Machine-learning estimates, not calculations

* rhombohedral LaAlO3, Cd_La substitution paired with P in place of one Al atom: ML-HSE06 (remark: shallow levels aren't counted) distance of the +3/+2 level below the conduction band 5.22 eV
* crystalline InGaZnO4, with Ga and Zn ordered in rows, nearest-neighbor pair of an extra, interstitial Zn atom and Ba on the In site: ML-predicted HSE06 (remark: shallow levels aren't counted) transition level below conduction band (+2/+1) 2.46 eV
* polar orthorhombic HfO2, W_Hf-Li_i pair: surrogate HSE06 (remark: shallow levels aren't counted) charge transition level (+2/+1) below the conduction band minimum 2.74 eV
* alpha-Al2O3, Ag on Al's site next to Ge on Al's site: ML-predicted HSE06 (remark: shallow levels aren't counted) CBM-referenced depth of ε(0/-1) 6.33 eV
* monoclinic ZrO2, Te at an O site next to a vacant O site: ML-predicted HSE06 (remark: shallow levels aren't counted) distance of the +8/+6 level below the conduction band 4.93 eV
* bixbyite In2O3, complex of Lu substituting for In and a Se atom occupying an O site: ML-predicted HSE06 (remark: shallow levels aren't counted) CBM-referenced depth of ε(+6/+4) 2.1 eV
* zinc-blende ZnS (F-43m), nearest-neighbour configuration of the Cr interstitial and substitutional As on the Zn site: estimated HSE06 (remark: shallow levels aren't counted) +3/+2 transition level relative to the CBM (downward) 3.03 eV
* diamond cubic Si, complex of an Au atom occupying a Si site and substitutional Zn on the Si sublattice: ML-estimated HSE06 (remark: shallow levels aren't counted) ε(-1/-2) measured down from the conduction band edge 0.03 eV
* hafnon, HfSiO4, Zn_Si-H_i pair: ML-estimated HSE06 (remark: shallow levels aren't counted) +2/+1 transition level relative to the CBM (downward) 7.23 eV
* alpha-quartz SiO2 (P3221), complex of a Fe_Si substitution and a F_i interstitial: ML-predicted HSE06 (remark: shallow levels aren't counted) transition level below conduction band (0/-1) 5.35 eV
* cassiterite (SnO2), Sn vacancy immediately neighbouring a single Cl interstitial: ML-estimated HSE06 (remark: shallow levels aren't counted) E_C − ε(+1/0) 1.42 eV
* wurtzite GaN, nearest-neighbor pair of lanthanum at a gallium site and silver in place of one gallium atom: ML-estimated HSE06 (remark: shallow levels aren't counted) transition level below conduction band (+1/0) 2.91 eV
* zinc-blende GaP (F-43m), Sc replacing a Ga atom paired with a C atom at an interstitial site: estimated HSE06 (remark: shallow levels aren't counted) CBM-referenced depth of ε(-1/-2) 0.52 eV
* zinc-blende SiGe, pair made of a potassium atom occupying a germanium lattice site and a vanadium atom occupying a germanium lattice site, ordered alloy: ML-predicted DFT-HSE06 (remark: shallow levels aren't counted) transition level below conduction band (+2/+1) 0.95 eV
* α-quartz GeO2 (P3121), Mg on Ge's site next to interstitial H: estimated HSE06 (remark: shallow levels aren't counted) depth of the 0/-1 level below the CBM 3.28 eV
* Hf0.5Zr0.5O2 in hafnia's polar orthorhombic form, with Hf and Zr in alternate (001) planes, Na on the Zr sublattice and W occupying one Hf site on neighbouring sites: ML-predicted HSE06 (remark: shallow levels aren't counted) -3/-4 thermodynamic level below the CBM 0.42 eV